# Predictions of a model fitted to DFT for known or invented materials (not first-principles results)

cubic HYTa2O6 in Fm-3m, No. 225 was studied in ML-DFT-r2SCAN, where its crystallographic density Dx equals 7.90 g/cm^3.

tetragonal AlNi5Sc4 in P-421m, No. 113 was studied in ML-r2SCAN+rVV10, where its crystallographic density Dx equals 5.62 g/cm^3.

Within ML-DFT-r2SCAN, LiAgMgCl4 in Imma is found to have a crystallographic density Dx of 3.04 g/cm^3.

rhombohedral AlLaO2 in R-3m, No. 166 was studied in ML-DFT-r2SCAN, where its crystallographic density Dx equals 5.35 g/cm^3.

Within ML-DFT-r2SCAN, orthorhombic YLaSe3 in Cmcm, No. 63 is found to have a crystallographic density Dx of 5.62 g/cm^3.

Within ML-DFT-r2SCAN, RbSeH in P21/m is found to have a crystallographic density Dx of 3.13 g/cm^3.

tetragonal Ag3NiCo4Zn4B2 in I-4m2, No. 119 was studied in ML-DFT-r2SCAN, where its crystallographic density Dx equals 8.75 g/cm^3.

Within ML-DFT-PBEsol, cubic Co3ZnBe2Si4 in Im-3m, No. 229 is found to have a crystallographic density Dx of 5.62 g/cm^3.

Within ML-DFT-r2SCAN, orthorhombic Os4NbCa3Se12O4 in Pmc21, No. 26 is found to have a crystallographic density Dx of 6.86 g/cm^3.

Within ML-DFT-r2SCAN, orthorhombic Ti2Mg16Pm3Ge6C in Immm, No. 71 is found to have a crystallographic density Dx of 3.99 g/cm^3.

Within ML-DFT-HSE06, orthorhombic Li2Al6SiNiO13 in Pmn21, No. 31 is found to have a crystallographic density Dx of 3.69 g/cm^3.

Within ML-DFT-r2SCAN, cubic PbCdK2 in F-43m, No. 216 is found to have a crystallographic density Dx of 4.62 g/cm^3.

Within ML-r2SCAN+rVV10, monoclinic Ru2SnReBr2Cl18 in C2/c, No. 15 is found to have a crystallographic density Dx of 3.40 g/cm^3.

Within ML-DFT-PBEsol, Y4C3 in C2/m is found to have a crystallographic density Dx of 5.04 g/cm^3.

Sr5Y12In3C9N3 in P1 was studied in ML-r2SCAN+rVV10, where its crystallographic density Dx equals 4.96 g/cm^3.

Within ML-DFT-r2SCAN, rhombohedral Fe4VTiGe2 in R-3m, No. 166 is found to have a crystallographic density Dx of 8.13 g/cm^3.